Surrogate-model predictions

Fm-3m Rh(110) on P63/mcm Zr5Ge3(0001)
functional: ML-predicted r2SCAN+rVV10
work of separation: 5.54 J/m²

P63/mmc Os(0001) on P63mc CdS(11-20)
functional: ML-predicted r2SCAN+rVV10
remark: this method failed a lab check: work of separation
work of separation: 1.83 J/m²

Ta2C(0001)/Ag2F(01-11)
functional: ML-predicted r2SCAN+rVV10
work of separation: 3.21 J/m²

Ba2Nb5O9(001)/Ba2ZnO3(001)
functional: ML-predicted r2SCAN+rVV10
remark: this method failed a lab check: work of separation
work of separation: 1.47 J/m²